| crystal | space group | system | theory | remark | result |
|---|---|---|---|---|---|
| amorphous Si70Sc30 oxide | - | - | ML-hybrid DFT (HSE06) | a learned potential made the glass | estimated band gap including tail states 5.6 eV |
| monoclinic C₁₄H₂₀IN | P2₁, No. 4 | - | ML-hybrid DFT (HSE06) | - | estimated E_gap 4.4 eV |
| orthorhombic TaZr₂C₂ | Fddd, No. 70 | - | ML-DFT (r2SCAN) | - | plasma frequency 3.4 eV |
| triclinic CuSbO₃F | P1̄, No. 2 | at 300 K | ML-DFT (r2SCAN) | - | κ_lat without phonon-isotope scattering 8 W/(m·K) |
| Pbcn MgNb2O6(100) on Pm-3m TlCl(110) | - | - | ML-r²SCAN+rVV10 with HSE06 band edges | - | valence band offset of MgNb₂O₆ with respect to TlCl -1.8 eV |
| film of cubic CuI(110) on RuSb₂(010) | - | - | ML-r²SCAN+rVV10 with HSE06 band edges | - | valence band offset of CuI with respect to RuSb₂ -0.2 eV |
| V3In6Co6SnPd24 | R-3m | - | ML-DFT (r2SCAN) | - | plasma frequency 2.7 eV |
| tetragonal ScCa₂O₃F | P4/nmm, No. 129 | - | ML-DFT (r2SCAN) | - | incompressibility 115 GPa |